Calculated results with some random noise added

Crystal  Space group  Case  Theory  Remark  Result
corundum (aluminum(III) oxide)  -  C_Al–C_Al center  approximate HSE  -  binding energy (positive if they attract) (C_Al(+1) + C_Al(+2) → C_Al–C_Al(+3)) 1.01 eV
monoclinic hafnium(IV) oxide  P2_1/c  Mg_Hf–Si_Hf center  approximate HSE  the host may rearrange around Mg_Hf–Si_Hf(0)  binding energy (positive if they attract) (between neutral defects) 1.85 eV
alpha-gallium mononitride  -  C_Ga–Fe_Ga center  approximate HSE  -  binding energy (positive if they attract) (Fermi level at mid-gap) 0.45 eV
3C-carborundum  -  B_C–P_Si center  approximate HSE  -  binding energy (positive if they attract) (between neutral defects) 2.52 eV